Estimates for ideal, clean interfaces

estimated r²SCAN+rVV10 run on Ta3B2(111) [P4/mbm]/KrF2(112) [I4/mmm] interface (remark: this method failed a lab check: work of separation) finished: interfacial work of separation = 6.6 J m-2
estimated r²SCAN+rVV10 run on I-42d MgSiAs2(101) on Cmc21 BaZnF4(010) finished: interfacial work of separation = 0.6 J m-2
estimated r²SCAN+rVV10 run on Im-3m Ta(100) on P63/mmc Mg(0001) finished: interfacial work of separation = 2.4 J m-2
estimated r²SCAN+rVV10 run on LiZnN(110) [F-43m]/MgBr2(0001) [P-3m1] interface finished: interfacial work of separation = 0.3 J m-2
estimated r²SCAN+rVV10 run on F-43m GaN(100) on P-3m1 ZrS2(0001) finished: interfacial work of separation = 1.3 J m-2
estimated r²SCAN+rVV10 run on NdNbO4(010) [C2/c]/CdP2(100) [Pna21] interface finished: interfacial work of separation = 0.7 J m-2
estimated r²SCAN+rVV10 run on MoS2(0001) [P63/mmc]/WS2(0001) [P63/mmc] interface finished: interfacial work of separation = 0.4 J m-2
estimated r²SCAN+rVV10 run on SiC(110) [F-43m]/CaCN2(01-12) [R-3m] interface finished: interfacial work of separation = 1.1 J m-2
estimated r²SCAN+rVV10 run on NbRu(110) [P4/mmm]/Fe3C(110) [Pnma] interface finished: interfacial work of separation = 4.4 J m-2
estimated r²SCAN+rVV10 run on WC(10-11) [P-6m2]/SnO2(101) [P42/mnm] interface (remark: this method failed a lab check: work of separation) finished: interfacial work of separation = 4 J m-2
estimated r²SCAN+rVV10 run on Ca2ZnN2(110) [I4/mmm]/Te3SeO8(001) [P-1] interface finished: interfacial work of separation = 0.8 J m-2
estimated r²SCAN+rVV10 run on I4/mmm SrGa4(101) on P63/mmc ScAl3C3(0001) (remark: this method failed a lab check: work of separation) finished: interfacial work of separation = 2.4 J m-2
estimated r²SCAN+rVV10 run on Cu(100) [Fm-3m]/PrHg(110) [Pm-3m] interface finished: interfacial work of separation = 2.4 J m-2
estimated r²SCAN+rVV10 run on I-42d CuGaS2(103) on P-3m1 MgCl2(0001) finished: interfacial work of separation = 0.2 J m-2
estimated r²SCAN+rVV10 run on Cu(001) bonded to orthorhombic perovskite-type LaInO3(100) (remark: this method failed a lab check: a work of adhesion's change between two substrates) finished: interfacial work of separation = 1.4 J m-2
estimated r²SCAN+rVV10 run on P63/mmc Ti2InN(0001) on I4/mmm ZrH2(101) finished: interfacial work of separation = 3.2 J m-2